Formula; Space group; System; Method; Remark; Result
monoclinic Fe5Ti3Si2B10O30; Cm; -; ML-r²SCAN+U; -; hole effective mass 37 m0
tetragonal Cd2PCl; I-42d; S replacing Cl; ML-r²SCAN with HSE06 band edges; further charges may be stable; trap level E_t − E_v (+1/0) 0.38 eV
Zn0.5Cd0.5S/Al0.75Ga0.25As on GaP(001); -; -; ML-HSE06 with spin–orbit coupling; this method failed a lab check; VBM of Zn0.5Cd0.5S relative to Al0.75Ga0.25As -1.28 eV
rhombohedral Sc3SbTe2; R-3m; -; ML-r²SCAN+rVV10, from the Fermi surface; -; average unscreened plasma frequency 3.30 eV
Sb9W4O26; C2/m; -; ML-r²SCAN+U; -; modulus of rigidity 39.0 GPa
tetragonal Os2Tb2Cs2Se2S2O13; P-42m; -; ML-DFT (r2SCAN); -; isotope-pure κ_ph at T = 300 K, averaged over directions (BTE, r2SCAN) 1.24 W/(m·K)
GaN/In0.25Al0.4375Ga0.3125N on Al0.1875Ga0.8125N(10−10); -; -; ML-HSE06 with spin–orbit coupling; this method failed a lab check; VBM of GaN relative to In0.25Al0.4375Ga0.3125N 0.03 eV
BiOCl monolayer/Pd(100); -; -; ML-r²SCAN+rVV10; -; unrelaxed separation energy per unit area 0.77 J m-2